# Output of a DFT surrogate for materials that may not exist

Ba2Mg12Al5 (R-3m), neutral Ba vacancy, Ba-rich
functional: ML-DFT-r2SCAN
defect formation energy (no ionic relaxation): 2.8 eV

Rb2GdYO4 (P-3m1)
functional: ML-r2SCAN+U
T_ord (mean field): 4 K